Output of a DFT surrogate (not first-principles results)

Compound & Space group & Case & Theory & Remark & Result \\
\hline
amorphous 74.1SiO2·17.6Al2O3·8.2MgO & - & - & ML-r2SCAN+rVV10 & a learned potential made the glass & Young's modulus 81 GPa \\
monoclinic RbIn2PaBr8 & P2/m & V_{Pa} defect, optimal growth conditions for forming the defect & ML-r2SCAN+rVV10 with HSE06 band edges & further charges may be stable & formation energy with the Fermi level at midgap 1.83 eV \\
trigonal KScMo2O8 & P-3m1 & Mo_{Sc} defect, optimal growth conditions for forming the defect & ML-r2SCAN with HSE06 band edges & further charges may be stable & formation energy with the Fermi level at midgap -0.12 eV \\
rhombohedral KBa4Sr3Bi3Te3(10-17) surface & R3 & - & ML-r2SCAN+rVV10 & - & surface energy per unit area 0.59 J/m² \\
In0.625Ga0.375As/Si0.78125Ge0.21875 on Si0.5Ge0.5(001) & - & - & ML-HSE06 with spin–orbit coupling & this method failed a lab check & valence band offset of In0.625Ga0.375As with respect to Si0.78125Ge0.21875 0.38 eV \\
trigonal LiTlMnBr6 & P312 & - & ML-r2SCAN+U & - & conduction-band effective mass 0.34 m_0 \\
tetragonal Li2SrP4O12 & P4/nbm & - & ML-r2SCAN & - & conduction-band effective mass 0.56 m_0 \\
orthorhombic NaVB2O6 & Cmc2_1 & native vanadium interstitial, optimal growth conditions for forming the defect & ML-r2SCAN with HSE06 band edges & further charges may be stable & formation energy with the Fermi level at midgap 0.28 eV \\
Zn0.4375Cd0.5625Se/CdS0.625Te0.375 on InP(001) & - & - & ML-HSE06 with spin–orbit coupling & this method failed a lab check & conduction band offset of CdS0.625Te0.375 with respect to Zn0.4375Cd0.5625Se -0.07 eV \\
Bi28Pb15.1O57 glass & - & - & ML-r2SCAN with HSE06's shift & a learned potential made the glass; this method failed a lab check & predicted optical gap E_opt from Tauc extrapolation 2.84 eV \\
amorphous 70In2O3·11.8Ta2O5·18.2ZnO & - & - & ML-r2SCAN & a learned potential made the glass & static relative permittivity 17.5 \\
Be5Au contact on ZnS (110) & - & - & ML-r2SCAN & - & interfacial energy per unit area (γ_int) 0.61 J/m² \\